# Neural-network predictions (not first-principles results)

ML-r²SCAN run on triclinic Li2Ca2Ge5O13 (P-1) finished: effective hole mass for density of states calculations = 10.4 m_e
ML-r2SCAN+U run on rhombohedral ZnCdFe4Pb2O12 (R3) finished: effective hole mass for density of states calculations = 4.8 m_e